LaMgInO4 in P3m1
functional: ML-r2SCAN meta-GGA
splitting of the top two valence bands: 0.008 eV

AsO3 in R-3c
functional: ML-r2SCAN meta-GGA
splitting of the top two valence bands: 0.001 eV

Nb2CoIrGe2 in Pm
functional: ML-r2SCAN meta-GGA
splitting of the top two valence bands: 0.001 eV

K3H3IBr3Cl2 in Pbcn
functional: ML-r2SCAN+rVV10
splitting of the top two valence bands: 0.001 eV

C14H16N2OS in P21
functional: ML-r2SCAN+rVV10
splitting of the top two valence bands: 0.002 eV

ordered CsCu5Se1.5S1.5 in Pmma
functional: ML-r2SCAN meta-GGA
splitting of the top two valence bands: 0.005 eV

Sc3TeBr7 in P3m1
functional: ML-r2SCAN+rVV10
splitting of the top two valence bands: 0.008 eV

AgPdErO4 in Imma
functional: ML-r2SCAN meta-GGA
splitting of the top two valence bands: 0.053 eV